Surrogate-model predictions

We ran ML-estimated HSE06 on an extra, interstitial Cu atom next to a Na atom at an interstitial site in alpha-quartz SiO2 [P3221] (remark: shallow levels aren't counted) and found that its position of the +2/0 level above the VBM is 4.46 eV. When the Be_i-Li_i complex in diamond-cubic Ge is calculated with ML-predicted HSE06, the defect-pair binding energy for Be_i(0) + Li_i(+1) → Be_i–Li_i(+1) is 0.51 eV. When the first-neighbour pair formed by one Be atom in an interstitial position and B occupying one Si site in c-Si is calculated with estimated HSE06, the binding energy for all-neutral constituents is 1.18 eV. We ran ML-predicted HSE06 on Cl on N's site next to Si on Al's site in wurtzite AlN [P63mc] (remark: shallow levels aren't counted) and found that its ε(0/-1) above the valence band maximum is 5.44 eV. When Be on Al's site next to N on O's site in α-Al2O3 is calculated with ML-estimated HSE06 (remark: shallow levels aren't counted), the transition level above valence band (+3/+2) is 0.86 eV. When Sn in interstitial configuration [+4] in In0.5Ga0.5As, with In and Ga in alternate (001) planes (the real alloy is mostly random) is calculated with ML-estimated r2SCAN, the energy barrier for diffusion (excluding formation) is 1.59 eV. We ran estimated HSE06 on Hf substituting for Si next to a P_N substitution in orthorhombic Si2N2O and found that its binding energy (attraction positive) for Hf_Si(-1) + P_N(0) → Hf_Si–P_N(-1) is 0.39 eV. When substitutional Ta on the Ga sublattice paired with an extra, interstitial N atom in zinc-blende GaAs [F-43m] is calculated with estimated HSE06, the binding energy (positive if they attract) (Ta_Ga(+1) + N_i(0) → Ta_Ga–N_i(+1)) is 1.25 eV.